ML estimates for materials that may not exist (not first-principles results):

ML-HSE06+SOC gives In0.25Al0.75P/ZnSe on Ge(110) (remark: this method failed a lab check) a CBM of ZnSe relative to In0.25Al0.75P of -0.04 eV. ML-HSE06+SOC gives InAs0.375P0.0625Sb0.5625/indium arsenide (substrate: AlSb(001)) (remark: this method failed a lab check) a CBM of InAs relative to InAs0.375P0.0625Sb0.5625 of -0.34 eV.